ML estimates for materials that may not exist (not first-principles results).

ML-DFT-r2SCAN predicts that Hf2NbVNi8 (P4/nmm) has an interband ε$_2$ at 0.75 eV of 33.2.